Estimates, from a fitted model

Columns: ML-estimated elastic constant C33 [GPa]; ML-estimated formation enthalpy [eV/atom]; ML-estimated Youngs modulus [GPa]; ML-estimated volume per atom [Å³/atom]
hexagonal La5P3 [P6_3/mcm, No. 193]: 112 -1.34 89 27.8
LaCoS3 [P63cm]: 141 -1.50 92 19.68
PbNi3: 239 -0.01 145 13.51
NdRu2Sb2: 143 -0.65 132 20.5
Ca3SiI3Cl4Br3: 25.3 -1.88 19.2 33.4
H1.96Pt0.04: 3.24 0.11 4.07 11.48
AgNiCl3: 54 -0.89 30.2 20.8
Ni2HfB2Si: 350 -0.67 299 10.81